These calculated values have been blurred a little, so none is exact

{"formula": "monoclinic HfO2", "case": "extra H atom between lattice sites and the H interstitial on neighbouring sites", "xc": "approximate HSE06", "binding energy (positive if they attract) (Fermi level at the conduction band's bottom) [eV]": -0.24}